| formula | space group | system | method | remark | result |
|---|---|---|---|---|---|
| AlN(10-10)/WC interface | - | - | ML-r²SCAN with HSE06 band edges | this method failed a lab check | n-SBH 2.7 eV |
| Si(111)/RuO2 interface, with Zn segregated at the interface | - | - | ML-r2SCAN | - | interfacial energy -4.4 J/m² |
| TiN(100)/Si2CN4(100) interface | - | - | ML-r²SCAN+rVV10 with HSE06 band edges | this method failed a lab check | n-SBH 3.0 eV |
| H2 O6 Se2 Zn1 | P2_1/c | - | ML-r2SCAN | - | CBM effective mass 2.1 m_e |
| Y5O4Os | I4/m | - | ML-r2SCAN | - | heat of formation -2.6 eV atom⁻¹ |
| BaSr2MgSi2O8 | P-3m1 | Rh on Mg's site | ML-HSE06 | further charges may be stable | (0/-1) acceptor level above the valence band 5.0 eV |
| Al4Au3 | C2/c | - | ML-PBEsol | - | resistivity ρ at 300 K 12 uOhm cm |
| B2 Hg1 S2 | P-3m1 | - | ML-r²SCAN+rVV10 | - | bare plasma frequency ωpl 3.0 eV |
| As3 Fe1 Ge1 O12 Ti1 | R3c | - | ML-r²SCAN+U | without LO-TO splitting | highest Γ-point phonon frequency 1024 cm^-1 |
| single-layer MoTe2 supported on Pb(110) | - | - | ML-r²SCAN+rVV10 | - | ideal work of separation (unrelaxed) 0.4 J/m² |
| Fe1 Ge2 Mg3 Ru6 | P4/mmm | - | ML-r2SCAN | - | heat of formation -0.1 eV atom⁻¹ |
| amorphous Y0.7Hf0.3O1.65 on GaN | - | - | ML-r²SCAN with hybrid band edges | a learned potential made the glass; this method failed a lab check | CBO (Y0.7Hf0.3O1.65 relative to GaN) 1.6 eV |
| amorphous SiO2/HfO2 with an oxide layer of Gd | - | - | ML-r2SCAN | a learned potential made the glass; this method failed a lab check; the HfO2 is largely crystalline | threshold-voltage change (ΔVTH) -0.45 V |
| O7 Sc2 Si2 | C2/m | indium-on-silicon substitution (In_Si), in the growth limit that most favours this defect | ML-r²SCAN with HSE06 band edges | further charges may be stable | defect formation energy with EF halfway between the VBM and CBM 1.8 eV |
| Bi5 Ca1 Sn8(11-1) | C2/c | - | ML-r²SCAN+rVV10 | - | specific surface energy 0.5 J/m² |
| C2 Ge1 Nb4 P1 | P-6m2 | - | ML-r²SCAN, quasi-harmonic to first order | - | r²SCAN orientation-averaged coefficient of linear thermal expansion at 300 K 7 ppm/K |
| Be5Te4S | R3m | - | ML-r²SCAN and r²SCAN+rVV10 | - | ion-clamped dielectric constant 6.5 |
| Hf1 O2 | P2_1/c | niobium-on-hafnium substitution (Nb_Hf) | ML-HSE06 | further charges may be stable | (+1/0) donor level above the valence band 3.6 eV |
| CaMoO4(001) (scheelite structure) covered by Au(001) | - | - | ML-r²SCAN+rVV10 | this method failed a lab check | reversible work per unit area to separate the interface into two free surfaces 0.5 J/m² |
| Ge(111)/Ti3Au interface | - | - | ML-r²SCAN with HSE06 band edges | this method failed a lab check | n-SBH 0.5 eV |
| R-3m NaRhO2(0001) on P63/m Si3N4(11-20) | - | - | ML-r²SCAN+rVV10 with HSE06 band edges | - | valence band offset of NaRhO2 with respect to Si3N4 1.3 eV |
| Ba3HfNi3Ru2O13 | P63/mmc | - | ML-r²SCAN+U | - | bulk modulus 138 GPa |
| MoB(001) on top of AlP(100) | - | - | ML-r²SCAN+rVV10 | this method failed a lab check | work per unit area to separate the interface into two free surfaces 2.5 J/m² |
| PbF2(110)/ZnO(10-10) interface | - | - | ML-r²SCAN+rVV10 with HSE06 band edges | - | valence band offset of PbF2 with respect to ZnO -0.8 eV |